rhombohedral Mn3Ti3Sb2 [R32]; ML-r2SCAN meta-GGA; modulus of rigidity 54 GPa
monoclinic Rh4LiGe2 [Cm], (0 1 0) face; an ML model of the study of adsorption in HSE06 (starting from r2SCAN's structures); hybrid-DFT (HSE06) adsorption energy for *H -0.9 eV
Ca6InAs2SN2 [P21/c]; ML-r2SCAN meta-GGA; electrical resistivity at 300 K 105 μΩ cm
orthorhombic AlFe3Ti2 [Cmcm]; ML-r2SCAN meta-GGA; plasma frequency 2.9 eV
triclinic Au3GaN20O56 [P-1], (1 0 -2) face; ML-r2SCAN+rVV10; IP 8.0 eV
hexagonal MoNbN2 [P-6m2]; ML-r2SCAN, quasi-harmonic to first order; average linear CTE at 300 K (r2SCAN) 6 ×10⁻⁶ K⁻¹
orthorhombic MoCrN2 [Pmmn], (0 0 1) face; ML-RPBE; RPBE-calculated hydrogen adsorption energy ΔE_H* -0.4 eV
monoclinic Ni3Ti4 [P21/m]; ML-r2SCAN meta-GGA; electrical resistivity at 300 K 95 μΩ cm